These calculated values have been blurred a little, so none is exact

[approximate HSE06] bulk hexagonal BN, Si on B's site next to a vacancy of N: -1/-2 transition level relative to the CBM (downward) = 0.35 eV
[approximate HSE06] alpha-Al2O3, Ca substituting for Al paired with C at a site normally held by O at nearest-neighbour distance (remark: C_O–Ca_Al(+5) may not be converged; the host may rearrange around C_O–Ca_Al(+3)): E_C − ε(+5/+3) = 5.75 eV
[approximate HSE06] 2H-WSe2, N_Se-P_Se pair (remark: N_Se–P_Se(-2) has its parts in two layers): distance of the -1/-2 level below the conduction band = 1.34 eV
[approximate HSE06] zinc-blende CdTe (space group F-43m), Ag replacing a Cd atom: energy of the 0/-1 transition below the conduction band bottom = 1.15 eV
[approximate HSE06] 4H-SiC, F_C-V_C pair: charge transition level (+1/0) below the conduction band minimum = 1.4 eV
[approximate HSE06] ferroelectric orthorhombic HfO2, complex of substitutional Sc on the Hf site and a single Sc atom replacing Hf at nearest-neighbour separation: distance of the 0/-2 level below the conduction band = 4.32 eV
[approximate HSE06] wurtzite AlN, yttrium replacing an aluminum atom next to zinc at an aluminum site: CBM-referenced depth of ε(0/-1) = 4.35 eV
[approximate HSE06] rutile SnO2, single Sn vacancy immediately neighbouring substitutional Ta on the Sn site (remark: Ta_Sn–v_Sn can rearrange into a lower defect): -2/-3 transition level relative to the CBM (downward) = 0.73 eV
[approximate HSE06] hafnon, HfSiO4, Si vacancy (remark: v_Si(+2) can rearrange into a lower defect; the host may rearrange around v_Si(+2); v_Si(0) can rearrange into a lower defect; v_Si can rearrange into a lower defect): +2/0 level below the conduction band minimum = 7.13 eV
[approximate HSE06] rhombohedral LaAlO3, substitutional N on the O sublattice next to a vacancy on the O site: transition level below conduction band (+3/+2) = 4.1 eV
[approximate HSE06] β-Ga2O3, S substituting for O and an extra O atom between lattice sites on neighbouring sites (remark: S_O–O_i(+4) can rearrange into a lower defect; S_O–O_i(+4) may not be converged; S_O–O_i(+2) has rearranged away from the named sites; the host may rearrange around S_O–O_i(+4)): +4/+2 thermodynamic level below the CBM = 3.85 eV
[approximate HSE06] wurtzite GaN, Cd_Ga-Mg_Ga complex: 0/-1 transition level relative to the CBM (downward) = 2.61 eV